Machine-learning estimates for materials that may not exist

ML-r²SCAN+rVV10 gives a-La₀.₇₁Al₀.₂₉Ox (remark: a learned potential made the glass) a mass density of 5.57 g/cm3. ML-r²SCAN+rVV10 gives TiO₂ (110) [P4₂/mnm] on C (100) [Fd3̄m] (remark: this method failed a lab check) an interfacial work of separation of 1.79 J/m^2. an ML model of a learned potential gives amorphous silicon magnesium lanthanum oxynitride (Si₀.₆₁Mg₀.₂₄La₀.₁₅O₀.₈₄₂N₀.₅₆₂) a mass density of 3.53 g/cm3. ML-r²SCAN with HSE06's shift predicts that amorphous lanthanum zirconium oxynitride (La₀.₆₉Zr₀.₃₁O₁.₁₀₃N₀.₃₆₈) (remark: a learned potential made the glass; this method failed a lab check) has an estimated optical band gap (Tauc) of 3.29 eV. an ML model of the study of a defect (r²SCAN, against HSE06's band edges) gives Ga on Cu's site in Cu3PSe2S2 (Pmn21) (remark: further charges may be stable) an E_form (mid-gap Fermi level, growth conditions favoring the defect) of 2.14 eV. ML-r²SCAN with HSE06 band edges predicts that Cl on O's site in La3RhO6 (R-3) (remark: further charges may be stable) has a (+/0) CTL above the VBM of 1.87 eV. ML-r2SCAN predicts that Lu₃BiS₆ (Ia3̄, #206) (remark: without LO-TO splitting) has an ω_max(Γ) of 321 cm⁻¹. ML-r2SCAN gives Ge₂MgGa₄ (R3̄m, #166) an estimated Eg of 0.00 eV. ML-PBEsol predicts that ScMg₁₄Zr (Pbca, #61) has a ΔHf of 0.04 eV per atom. ML-r²SCAN+rVV10 predicts that Pb (111) on a ScN (001) substrate (remark: this method failed a lab check) has an interfacial work of separation of 0.71 J/m^2. ML-r2SCAN predicts that the Ca/a-SiO₂ interface (remark: a learned potential made the glass; this method failed a lab check) has an effective gate work function φm,eff of 2.97 eV. ML-r²SCAN+rVV10 on a learned potential's paths predicts that Smᵢ diffusion in CsSmZnTe₃ (Cmcm, #63) (ion charge: 2, path: the easiest) has a migration barrier of 1.15 eV. ML-r²SCAN+rVV10 with HSE06 band edges predicts that Fm-3m Au(111) on Ia-3 Dy2O3(110) (remark: this method failed a lab check; 4f levels left out) has an n-SBH of 3.08 eV. ML-r2SCAN predicts that the ReNb/a-Al₂O₃ interface (remark: a learned potential made the glass) has a work of separation with slabs frozen at the interface geometry of 2.70 J/m^2. ML-r2SCAN gives LiAgHgHfO₄ (P2/c, #13) a shear modulus of 25.0 GPa. ML-HSE06 predicts that a-Se₀.₆₅Ge₀.₃₅ (remark: a learned potential made the glass) has an estimated bandgap without tail states of 2.14 eV. ML-PBEsol gives the Mg₂PbFe₂(303̄1) surface (P6̄m2, #187) a specific surface energy of 0.94 J/m^2. ML-HSE06 + spin-orbit coupling gives AlP/In0.25Al0.0625Ga0.6875P on Al0.5Ga0.5P(001) (remark: this method failed a lab check) a valence band offset Ev(first layer) − Ev(second layer) of -0.67 eV. ML-RPBE predicts that the Gd₂InGa₄(001) surface (Immm, #71) has an adsorption energy of OH calculated with the RPBE functional of -1.16 eV. ML-r2SCAN gives Ba₂Pt₃S₈ (R3̄m, #166) a total (electronic + ionic) dielectric constant of 11.5. ML-r2SCAN gives the V_Sr⁰ defect in Sr₂NiRh₃ (R3̄m, #166) (Sr-rich conditions) a defect formation energy of 2.10 eV. ML-r²SCAN with HSE06 band edges gives the V_O defect in CH₁₄CoN₁₁O₇ (I4₁md, #109) (at the defect's most favorable μ limit) (remark: further charges may be stable) a defect formation energy at mid-gap of 1.28 eV. ML-r2SCAN gives Sc₄NiAg₃ (P4/mmm, #123) a shear modulus of 35.1 GPa. ML-RPBE gives the Cs₂KMg₃P₃(001) surface (P4/nmm, #129) a hydrogen adsorption energy calculated with the RPBE functional of 0.80 eV. ML-r²SCAN+rVV10 gives NiSc₂RuTe₂ (I4̄2d, #122) an effective mass of holes of 0.45 m₀. ML-r²SCAN+rVV10 predicts that Na₂Ga₂SeS₃ (P1̄, #2) has a ΔHf of -1.09 eV per atom. ML-r²SCAN+rVV10 gives Sb and Y on each other's sites in YZr2Co2NiSb3 (P3m1) (charge: 0) a formation energy of a pair of neighbouring anti-site defects of 4.40 eV. ML-r²SCAN+rVV10 with HSE06 band edges predicts that PbTe (111) [Fm3̄m]/Cu₂ZnGeSe₄ (001) [I4̄2m] has a valence band offset Ev(film) − Ev(substrate) of 0.28 eV. ML-r²SCAN+U predicts that Sn2O2F3 (Cc) (remark: without LO-TO splitting) has an ω_max(Γ) of 737 cm⁻¹. ML-r²SCAN+rVV10 predicts that a neutral S vacancy in Sr2GaTiS5 (Cmc21) (S-rich) has a defect formation energy of 3.37 eV. ML-r2SCAN gives the Sc₃Ti/a-HfO₂ interface (remark: a learned potential made the glass; this method failed a lab check) an effective gate work function φm,eff of 3.37 eV. ML-r2SCAN predicts that Mg₅PdRh₄ (P4/mmm, #123) has a ħω_p of 5.99 eV.